Estimated by a model fitted to DFT

estimated HSE06 predicts that the B_Al-V_Al pair in θ-Al2O3 has an energy released by the reaction B_Al(0) + v_Al(0) → B_Al–v_Al(0) of 0.45 eV.

estimated HSE06 gives a nearest-neighbor pair of an O interstitial and an extra, interstitial Cr atom in monoclinic HfO2 a stabilization energy of the pair in Cr_i(+4) + O_i(0) → Cr_i–O_i(+4) of 0.42 eV.

surrogate HSE06 predicts that Ge at a Ga site next to Ni substituting for Ga in wurtzite GaN has a binding energy (Fermi level at mid-gap) of 0.42 eV.

ML-estimated HSE06 gives one P atom in place of a host Te atom directly beside the F_Te substitutional defect in zinc-blende CdTe a reaction energy gain for F_Te(+1) + P_Te(+1) → F_Te–P_Te(+2) of 0.2 eV.

ML-predicted HSE06 gives O at an interstitial site directly beside interstitial Na in silicon a fixed-charge binding energy for Na_i(+1) + O_i(0) → Na_i–O_i(+1) of 0.35 eV.

surrogate HSE06 predicts that Sb substituting for Mg beside Ag on the Mg site in rock-salt MgO has an energy gain upon Ag_Mg(-1) + Sb_Mg(+1) → Ag_Mg–Sb_Mg(0) of 0.59 eV.

ML-estimated HSE06 gives the Ag_Hf-O_i complex in Hf0.5Zr0.5O2 in hafnia's polar orthorhombic form, with Hf and Zr in alternate (001) planes a binding energy associated with Ag_Hf(-3) + O_i(0) → Ag_Hf–O_i(-3) of 0.62 eV.

estimated HSE06 predicts that one Ca atom in place of a host Ge atom paired with Sb substituting for Ge at nearest-neighbour distance in α-Ge has an energy released by the reaction Ca_Ge(0) + Sb_Ge(+1) → Ca_Ge–Sb_Ge(+1) of 0.57 eV.

ML-HSE06 gives Ti at a site normally held by Sn immediately neighbouring Sc occupying one Sn site in alpha-SnO (P4/nmm) a neutral complex dissociation energy of 0.06 eV.

ML-HSE06 predicts that Ga replacing a Zn atom paired with a Co atom at an interstitial site in wurtzite ZnO has a binding energy (positive if they attract) (Ga_Zn(+1) + Co_i(+2) → Ga_Zn–Co_i(+3)) of -1.17 eV.

surrogate HSE06 gives the F_O-W_Zr complex in monoclinic ZrO2 (P21/c) a binding energy with pair and constituents neutral of 0.59 eV.

ML-estimated HSE06 gives a complex of the Mo_C substitutional defect and an extra F atom between lattice sites at nearest-neighbour separation in C (Fd-3m) an energy released by the reaction Mo_C(0) + F_i(-1) → Mo_C–F_i(-1) of 1.17 eV.

estimated HSE06 predicts that a nearest-neighbor pair of Mg on the Sr site and In on the Sr site in tetragonal SrTiO3 (I4/mcm) has a binding energy (positive if they attract) (between neutral defects) of -0.07 eV.

ML-predicted HSE06 gives a complex of a Si_C substitution and a vacant Si site in 4H-SiC (P63mc) a binding energy for Si_C(0) + v_Si(-2) → Si_C–v_Si(-2) of 2.52 eV.

estimated HSE06 predicts that the nearest-neighbour pair of the Zn-on-Si substitution and a single B atom replacing Si in sinoite (Si2N2O) has a binding energy (positive if they attract) (between neutral defects) of 1 eV.

estimated HSE06 gives interstitial Na paired with an O interstitial in low quartz (SiO2) a binding energy (positive if they attract) (Na_i(+1) + O_i(-1) → Na_i–O_i(0)) of 1.59 eV.